Neural-network predictions for real and hypothetical materials (not simulated directly)

| compound | symmetry | functional | result |
|---|---|---|---|
| Al2ZnPtY | P4/nmm | ML-r²SCAN | luminous transmittance T_lum for a 10 nm thin film 34.7 % |
| NbGe | P4/mmm | ML-r²SCAN | vibrational free energy at 200 K 9.1 meV per atom |